Output of a DFT surrogate for known or invented materials (not first-principles results).

Eu3Zn2CuGe3 (space group R3m) by ML-HSE06 -> predicted band gap 0.00 eV
glassy aluminum tin tungsten indium oxide (Al0.45Sn0.26W0.16In0.13O1.87) by ML-r2SCAN+rVV10 (remark: a learned potential made the glass) -> density ρ 5.46 g/cm3
glassy yttrium gallium zirconium oxide (Y0.48Ga0.29Zr0.23O1.615) by ML-r2SCAN with HSE06's shift (remark: a learned potential made the glass; this method failed a lab check) -> predicted E_Tauc 5.13 eV
Bi4Te5 (space group P4/mmm) by ML-r2SCAN+rVV10 -> elastic shear modulus 15.6 GPa
beryllium selenide (space group F-43m), migration of the beryllium interstitial, ion charge: 2, path: the easiest by ML-r2SCAN on a learned potential's paths -> barrier height for migration 0.55 eV
Ta10GaB2C8 (space group R-3m) by ML-r²SCAN -> E_form -0.65 eV/atom
1L Bi2Te3 contacted by Pt(100) by ML-r2SCAN+rVV10 with HSE06 band edges (remark: this method failed a lab check) -> n-type barrier height -0.44 eV
MgInSiAs3 (space group P2221) by ML-r2SCAN+rVV10 -> bulk modulus K 63 GPa
Zr(0001) on Sc-terminated ScB2(11−21) by ML-r2SCAN+rVV10 (remark: this method failed a lab check) -> reversible work per unit area to separate the interface into two free surfaces 2.90 J m⁻²
Ca4Ni3CoSi8O24 (space group P2) by ML-r2SCAN+U and HSE06 -> low-frequency dielectric constant 8.2
P63/mmc WSe2(0001) covered by C2/m TaSb2(001) by ML-r2SCAN+rVV10 with HSE06 band edges (remark: this method failed a lab check) -> n-type barrier height 0.46 eV
MgCr2Se4 (space group Fd-3m) by ML-HSE06 -> predicted band gap 1.68 eV